Machine-learning estimates (not simulated directly)

ML-HSE06 run on ZrZn2O4 (C2/m), Zr on the Zn site (remark: further charges may be stable) finished: (1+/0) thermodynamic transition level above the valence band edge = 4.17 eV
ML-r²SCAN with HSE06 band edges run on PbZr2Sr6O9F6 (P4/nmm), F on the O site (remark: further charges may be stable) finished: (1+/0) thermodynamic transition level above the valence band edge = 2.52 eV
ML-HSE06 run on InAgP2Se6 (P-31c), N substitutional on Se (remark: further charges may be stable) finished: (1+/0) thermodynamic transition level above the valence band edge = 0.07 eV
ML-DD-RSH-CAM run on CaSnB2O6 (R-3), C substitutional on O (remark: further charges may be stable) finished: (1+/0) thermodynamic transition level above the valence band edge = 4.61 eV